Provenance: each value below was estimated by a machine-learned model emulating the named method, and none was calculated or measured. Some random noise has been added.

Property: relaxed interfacial work of separation; system: Au(111) on C49-type TiSi₂(010) with 1.3e15 P atoms per square centimetre between them (remark: this method has passed no lab check, and failed one on pairs that react); ML-predicted r2SCAN+rVV10 value: 0.7 J m⁻².
Q: What is the ML-predicted DFT (r2SCAN) relaxed work of separation (cost per unit area of detaching the film, with the impurity on the more favourable face) for CuAu(101) on Li₃PO₄(110) with a sheet density of 9.1e14 Cl atoms per cm² where the two meet (remark: not checked against measurements)? A: 0.3 J m⁻².
Evaluating the work of separation (relaxed, with the impurity staying on whichever surface gives the lower energy) for Au(111) on K-terminated KMgF₃(001) with O impurities at 5.3e14 cm⁻² trapped beneath the film (remark: this method failed a lab check: a work of adhesion's change between two substrates) with ML-predicted r2SCAN+rVV10 gives about 0.40 J m⁻².
The ML-predicted DFT (r2SCAN) number for the work of separation after relaxation of the NiAl(110)-on-Ni₂Si(210) interface carrying B impurities at 1.0e15 cm⁻² (remark: not checked against measurements) is 2.80 J m⁻².
At the ML-predicted DFT (r2SCAN) level, the work of separation (relaxed, with the impurity staying on whichever surface gives the lower energy) for tungsten carbide-type TaN(10-10) coated with Bi(0001), with 8.9 atoms of Zr per square nanometre at the boundary (remark: not checked against measurements) is about 1.94 J m⁻².
Q: What is the ML-predicted DFT (r2SCAN) work of separation (relaxed separated slabs minus the joined interface, per unit area, with the impurity on its preferred side) for a film of AgMg(110) on MoB(112) with 1 ML of C at the interface (remark: not checked against measurements)? A: 1.78 J m⁻².
Note that the ML-predicted DFT (r2SCAN) work of adhesion (energy per area to part the interface into relaxed surfaces, leaving the impurity where the energy is lower) for Rh(001) deposited over N at 2.3 atoms per nm² on LaPO₄(010) (remark: not checked against measurements) is about 0.4 J m⁻².
